At the ML-r2SCAN level, monoclinic Zr3SiNi4SnRh (space group P2_1/m, no. 11) shows a bulk modulus K of 173 GPa. According to ML-r2SCAN, monoclinic thallium cobalt hafnium sulfide (TlCoHfS3) (space group P2_1/m, no. 11) has a bulk modulus K of 37.8 GPa. According to ML-r2SCAN, orthorhombic lanthanum cobalt nitride (LaCo5N3) (space group Cmcm, no. 63) has a bulk modulus K of 178 GPa. At the ML-r2SCAN level, rhombohedral ThLu6Si4Se3 (space group R3, no. 146) shows a bulk modulus K of 77 GPa.